Rough figures, taken from calculations and perturbed at random

Within approximate r2SCAN, migration of the Zr interstitial in Al2O3 [R-3c, No. 167] (corundum, charge state +2) is found to have an energy barrier for migration along [0 0 1] of 3.29 eV.
Within approximate HSE06, Al substituting for Si adjacent to a C interstitial in 4H-SiC is found to have an E_bind (neutral pair from neutral constituents, energy released on pairing) of 2.07 eV.
Si substituting for Hf adjacent to a vacant O site in ferroelectric orthorhombic HfO2 was studied in approximate HSE06, where its E_bind ((Si_Hf-Vac_O)^{+2} formed from Si_Hf^{0} + Vac_O^{+2}, energy released on pairing) equals 1.85 eV.
Migration of the Si interstitial in GeO2 [P4_2/mnm, No. 136] (rutile, charge state +2) was studied in approximate HSE06 (remark: At the lowest form or the saddle a carrier is only weakly bound, and spreads over much of the supercell), where its energy barrier for migration along [0 0 1] equals 2.11 eV.